Machine-learning estimates for possibly hypothetical materials (not simulated directly):

R-3c RhF3(01-12) on P63mc GaN(10-10); ML-r2SCAN+rVV10 with HSE06 band edges; valence band offset E_v(RhF₃) − E_v(GaN) -0.60 eV
melt-quenched amorphous Zn₀.₅₅W₀.₃₅Ge₀.₁O₁.₈; ML-r2SCAN with HSE06's shift (remark: a learned potential made the glass; this method failed a lab check); estimated Tauc band gap 4.13 eV
SnAgLaTe₃ (Cmcm); ML-r2SCAN+rVV10, without spin-orbit coupling, averaged at 300 K, over all directions; ⟨m_h*⟩ 0.52 m0
HfRu/AlGaSb₂ (110); ML-DFT-r2SCAN; γ_int 0.84 J m⁻²
Ba0.5Pb0.5Hf0.25Sn0.75O3/SrTiO3 on KTa0.25Sb0.75O3(001); an ML model of a dielectric-dependent hybrid + spin-orbit coupling (remark: this method failed a lab check); valence band offset E_v(Ba₀.₅Pb₀.₅Hf₀.₂₅Sn₀.₇₅O₃) − E_v(SrTiO₃) 0.00 eV
melt-quenched amorphous As₂₇La₁₇Sb₂₇Se₂₉; ML-r2SCAN+rVV10 (remark: a learned potential made the glass); formation energy E_f -0.59 eV/atom
GaSb₀.₃₁₂₅As₀.₆₈₇₅/In₀.₅₆₂₅Al₀.₃₁₂₅Ga₀.₁₂₅As on GaAs(001); ML-HSE06 + spin-orbit coupling (remark: this method failed a lab check); valence band offset E_v(GaAs₀.₆₈₇₅Sb₀.₃₁₂₅) − E_v(In₀.₅₆₂₅Al₀.₃₁₂₅Ga₀.₁₂₅As) 0.45 eV
MoPt₂Ge₂Al (Pmc2₁); ML-DFT-HSE06; estimated E_g 0.00 eV
PaScS₄ (R3̄m); ML-r2SCANh; low-frequency dielectric constant 27.4
Zr₂Ni/In₂AsP (001); ML-r2SCAN with HSE06 band edges (remark: this method failed a lab check); E_c − E_F at the interface -0.09 eV
BaZr0.75Ti0.25O3/KTa0.5Nb0.5O3 on Ca0.5Pb0.5TiO3(001); an ML model of a dielectric-dependent hybrid + spin-orbit coupling (remark: this method failed a lab check); conduction band offset E_c(KTa₀.₅Nb₀.₅O₃) − E_c(BaZr₀.₇₅Ti₀.₂₅O₃) -0.96 eV
(100)-oriented ScY₇Ca₂₄As₂₄ surface (P2₁3); ML-r2SCAN+rVV10; surface energy γ 0.90 J m⁻²
anti-ThCr2Si2-type Gd₂BiO₂ (001) with an orthorhombic BaPdS₂ (110) overlayer; ML-r2SCAN+rVV10 (remark: this method failed a lab check); ideal work of separation (W_sep) 2.01 J m⁻²
ZnAgMg₂Ca (I4mm); ML-DFT-r2SCAN; rigidity modulus 16.1 GPa
InAsF₇ (P2₁); ML-HSE06+D3; estimated E_g 4.23 eV
sodium manganate(VII) (NaMnO₄) (Pnma), (001) surface, from the bulk band edges; ML-DFT-r2SCAN; VBM depth below vacuum 8.12 eV
Y6Ge2In (Immm); ML-DFT-r2SCAN; estimated E_g 0.00 eV
monolayer BiOBr on Pd(100); ML-r2SCAN+rVV10; unrelaxed W_sep 0.80 J m⁻²
(101̄1)-oriented Pt₂Zr₃ surface (R3̄); ML-r2SCAN+rVV10; surface energy γ 2.05 J m⁻²
SnIn₅Mg₆ (Cmmm), Mg_Sn + Sn_Mg antisite pair, charge: 0; ML-DFT-r2SCAN; total energy change on exchanging the positions of two nearby atoms 0.13 eV
(001)-oriented Sc₄Ca₃O₉ surface (C2/m); ML-DFT-PBEsol; surface energy γ 1.23 J m⁻²
Ti₃Ir₂Ba (P2₁/c); ML-DFT-r2SCAN (remark: without LO-TO splitting); top zone-centre optical mode 323 cm⁻¹
AlNiCa₆ (I4/mmm); ML-DFT-r2SCAN; plasma frequency ω_p 3.42 eV
melt-quenched amorphous Si₀.₅₁Ti₀.₄₉O₂; ML-DFT-r2SCAN (remark: a learned potential made the glass); static dielectric constant ε_0 9.2